Output of a DFT surrogate for possibly hypothetical materials (not calculations):

[ML-r2SCAN meta-GGA] Ba8ZnAu2 (C2/m): G-modulus = 6.0 GPa
[ML-r2SCAN+rVV10] Li2ReBr6 (P-3): G-modulus = 10.4 GPa
[ML-r2SCAN+rVV10] CaZnTeSe (P-3): G-modulus = 16.5 GPa
[ML-r2SCAN meta-GGA] TlSb (P6_3mc): G-modulus = 15.7 GPa
[ML-r2SCAN meta-GGA] Sr2In2NiRu (Ibam): G-modulus = 22.4 GPa
[ML-r2SCAN+rVV10] BaRa3Hf2S6O2 (Pm): G-modulus = 35.1 GPa
[ML-r2SCAN meta-GGA] Ti6Zn3Cu5Ir3Rh7 (P-6m2): G-modulus = 80 GPa
[ML-r2SCAN+rVV10] Ag2CaGaSe4 (I-4): G-modulus = 7.4 GPa
[ML-r2SCAN meta-GGA] Nd3Sc4Te5 (F-43m): G-modulus = 29.5 GPa
[ML-r2SCAN meta-GGA] Ba4La8SiGe3N16 (I41/amd): G-modulus = 55 GPa
[ML-r2SCAN meta-GGA] LaYTiRuO6 (P21): G-modulus = 71 GPa
[ML-r2SCAN+rVV10] GeSi2P4 (P-42m): G-modulus = 53 GPa
[ML-r2SCAN meta-GGA] BaScF5 (P4/mmm): G-modulus = 32.6 GPa
[ML-r2SCAN meta-GGA] RhIrAu (P4/nmm): G-modulus = 91 GPa
[ML-r2SCAN+rVV10] Mn2Sc2GeO12 (P-1): G-modulus = 25.9 GPa
[ML-r2SCAN meta-GGA] Hf2Zn5CuReNi (P-62m): G-modulus = 56 GPa
[ML-r2SCAN+rVV10] HgSe6S2 (C2): G-modulus = 9.2 GPa
[ML-r2SCAN meta-GGA] Sc12Zn3Ir8Rh8Pb3 (P-3m1): G-modulus = 66 GPa
[ML-r2SCAN+rVV10] C12H8SrN3O3Se (P-1): G-modulus = 7.6 GPa
[ML-r2SCAN meta-GGA] Ni5Zn4Ga (P4/mmm): G-modulus = 61 GPa
[ML-r2SCAN meta-GGA] Cs2YF5 (P4_2): G-modulus = 12.9 GPa
[ML-r2SCAN meta-GGA] Sr2NiPtIn4 (Amm2): G-modulus = 29.4 GPa
[ML-r2SCAN meta-GGA] Sc2PtHg2 (I4/mmm): G-modulus = 33.3 GPa
[ML-r2SCAN+D4] YSbAsSeS2 (C2): G-modulus = 17.8 GPa
[ML-r2SCAN+rVV10] LiAgS (Cmcm): G-modulus = 18.0 GPa
[ML-r2SCAN+U] Ti3OF5 (P-1): G-modulus = 37.3 GPa
[ML-r2SCAN+rVV10] Sr-hardystonite (Sr2ZnSi2O7): G-modulus = 47.5 GPa
[ML-r2SCAN meta-GGA] SiNi2Sn2GeRh2 (Cmcm): G-modulus = 65 GPa
[ML-r2SCAN meta-GGA] MgPrH2 (I4_1/amd): G-modulus = 38.8 GPa
[ML-r2SCAN meta-GGA] ZrTaNbVB8 (Cmcm): G-modulus = 235 GPa
[ML-r2SCAN+rVV10] LiCd2AlS4 (P2_1): G-modulus = 19.2 GPa
[ML-r2SCAN+rVV10] C4H16N2O8S2Zn (C2/m): G-modulus = 9.8 GPa